Estimated by a model fitted to DFT

{"compound": "R-3m Sb(0001) on Immm CsS(101)", "method": "ML-predicted r²SCAN+rVV10", "remark": "this method failed a lab check: work of separation", "ideal work of separation [J m-2]": 0.21}
{"compound": "F4̄3m InP(100) covered by F4̄3m ZnTe(100)", "method": "ML-predicted r²SCAN+rVV10", "ideal work of separation [J m-2]": 1.64}
{"compound": "P63/mmc Ti2GaC(0001) on Fd-3m TiW(111) [bcc (111)]", "method": "ML-predicted r²SCAN+rVV10", "ideal work of separation [J m-2]": 4.36}
{"compound": "6H SiC(101̄0) covered by P6̄m2 WC(101̄0)", "method": "ML-predicted r²SCAN+rVV10", "remark": "this method failed a lab check: work of separation", "ideal work of separation [J m-2]": 3.22}
{"compound": "V(110) on top of BN(110) (zinc blende type)", "method": "ML-predicted r²SCAN+rVV10", "remark": "this method failed its lab check", "ideal work of separation [J m-2]": 3.52}
{"compound": "Pnma TiB(001) on P-4m2 InGaAs2(100) [zincblende (110)]", "method": "ML-predicted r²SCAN+rVV10", "remark": "this method failed a lab check: work of separation", "ideal work of separation [J m-2]": 2.3}
{"compound": "Cmcm SrSn(010) on Pmmn Cu3Al(001)", "method": "ML-predicted r²SCAN+rVV10", "ideal work of separation [J m-2]": 1.33}
{"compound": "P2₁/c LaTaO₄(001) covered by P4₂/mnm IrO₂(100)", "method": "ML-predicted r²SCAN+rVV10", "remark": "this method failed a lab check: work of separation", "ideal work of separation [J m-2]": 1.59}
{"compound": "Pna2₁ ZnSiN₂(120) covered by Im3̄m Nb(110)", "method": "ML-predicted r²SCAN+rVV10", "remark": "this method failed a lab check: work of separation", "ideal work of separation [J m-2]": 3.08}
{"compound": "Ni(001) on top of SiC(112̄0) (4H type)", "method": "ML-predicted r²SCAN+rVV10", "remark": "this method failed its lab check", "ideal work of separation [J m-2]": 3.84}
{"compound": "P4₂/mnm FeGa₃(101) covered by C2/m BaBiO₃(101̄)", "method": "ML-predicted r²SCAN+rVV10", "ideal work of separation [J m-2]": 2.43}
{"compound": "I4/mmm HfH₂(101) covered by I4/mmm Y₂BiO₂(001)", "method": "ML-predicted r²SCAN+rVV10", "ideal work of separation [J m-2]": 1.71}
{"compound": "P21/m Ir4Si5(10-1) on Pm-3n Mo3Ga(111)", "method": "ML-predicted r²SCAN+rVV10", "ideal work of separation [J m-2]": 4.22}
{"compound": "F-43m InAs(100) on Pm-3m CsCl(100)", "method": "ML-predicted r²SCAN+rVV10", "ideal work of separation [J m-2]": 0.89}
{"compound": "Fm-3m Pd(100) on P63/mmc ZrNi3(10-10)", "method": "ML-predicted r²SCAN+rVV10", "ideal work of separation [J m-2]": 4.5}
{"compound": "Imm2 Cu₂GeTe₃(101) covered by Pbcn Mo₂C(101)", "method": "ML-predicted r²SCAN+rVV10", "ideal work of separation [J m-2]": 2.88}